According to ML-r2SCAN+rVV10, bilayer ZnAl2S4 (remark: this method failed a lab check) has an interfacial work of separation of 0.45 J/m^2. According to ML-r2SCAN+rVV10, the MoCdSeO₆ bilayer (remark: this method failed a lab check) has an interfacial work of separation of 0.51 J/m^2.